Machine-learning estimates, not calculations

## film of P63/mmc ScAl3C3(0001) on P63/mmc LiNbO2(0001)
ML-estimated r²SCAN+rVV10 results
work of separation: 2.51 J/m²

## CoAl(110) deposited on B-ended MgB2(0001)
ML-estimated r²SCAN+rVV10 results
remark: this method has passed no lab check, and failed one on pairs that react
work of separation: 4.77 J/m²

## film of I4/m Ti5Se4(100) on P4/mcc TaTe4(100)
ML-estimated r²SCAN+rVV10 results
work of separation: 0.6 J/m²

## R-3m NaScO2(0001) on R3m MoS2(0001)
ML-estimated r²SCAN+rVV10 results
work of separation: 0.43 J/m²

## P63/mmc Sr(10-10) on Fm-3m ScS(100)
ML-estimated r²SCAN+rVV10 results
work of separation: 0.86 J/m²

## film of Immm V3B4(001) on R-3c AlF3(01-12)
ML-estimated r²SCAN+rVV10 results
remark: this method failed a lab check: work of separation
work of separation: 0.7 J/m²

## film of Pm-3m FeRh(100) on Pm-3m TmAu(110)
ML-estimated r²SCAN+rVV10 results
work of separation: 3.37 J/m²

## Fd-3m SrPd2(111) on Pnna SnWO4(010)
ML-estimated r²SCAN+rVV10 results
remark: this method failed a lab check: work of separation
work of separation: 2.56 J/m²

## Pm-3m RuAl(110) on P63/mmc CrSb(0001)
ML-estimated r²SCAN+rVV10 results
work of separation: 2.91 J/m²

## P6222 TaGe2(10-10) on P63/mmc Zn(0001)
ML-estimated r²SCAN+rVV10 results
work of separation: 2.11 J/m²

## Fm-3m Rh(100) on P4/nmm BiOBr(001)
ML-estimated r²SCAN+rVV10 results
remark: this method failed a lab check: work of separation
work of separation: 0.88 J/m²

## Re(0001) deposited on Sr-ended SrMoO3(001)
ML-estimated r²SCAN+rVV10 results
remark: this method has passed no lab check, and failed one on pairs that react
work of separation: 1.33 J/m²

## P213 FeSi(110) on Pm-3m RbCaF3(110)
ML-estimated r²SCAN+rVV10 results
work of separation: 0.85 J/m²

## Cmcm TaB(010) on I41/a CaWO4(001)
ML-estimated r²SCAN+rVV10 results
remark: this method failed a lab check: work of separation
work of separation: 2.11 J/m²

## Nb(110) deposited on B2O3(01−11)
ML-estimated r²SCAN+rVV10 results
remark: this method failed a lab check: a work of adhesion's change between two substrates
work of separation: 0.98 J/m²

## film of Im-3m Na(100) on R-3m RbSmO2(0001)
ML-estimated r²SCAN+rVV10 results
remark: this method failed a lab check: work of separation
work of separation: 0.16 J/m²

## film of P63mc InN(10-10) on F-43m CuCl(110)
ML-estimated r²SCAN+rVV10 results
work of separation: 0.93 J/m²

## film of I4/mmm K2UO4(001) on Pnma CaSc2O4(001)
ML-estimated r²SCAN+rVV10 results
work of separation: 0.56 J/m²

## film of P42/mnm CoGa3(001) on I-4 Ni3P(110)
ML-estimated r²SCAN+rVV10 results
work of separation: 2.66 J/m²

## film of Pnma Ir2Si(010) on Fm-3m BaO(100)
ML-estimated r²SCAN+rVV10 results
remark: this method failed a lab check: work of separation
work of separation: 0.85 J/m²

## film of P63mc PbI2(0001) [4H polytype] on R-3m NaLuS2(10-14)
ML-estimated r²SCAN+rVV10 results
work of separation: 0.25 J/m²

## film of R-3m Ge4As2Te7(0001) on R-3c LaAlO3(0001)
ML-estimated r²SCAN+rVV10 results
work of separation: 0.31 J/m²

## film of Fd-3m LiZn(111) on P63/mmc Pt2Si3(0001)
ML-estimated r²SCAN+rVV10 results
work of separation: 2.28 J/m²

## film of Fm-3m ZrO2(110) on R-3m RbDyO2(10-14)
ML-estimated r²SCAN+rVV10 results
work of separation: 1.63 J/m²